Surrogate-model predictions

crystal	theory	work of interfacial separation [J m-2]
MgSiN2 (010)/InBO3 (10-11) junction	ML-predicted r²SCAN+rVV10	1.8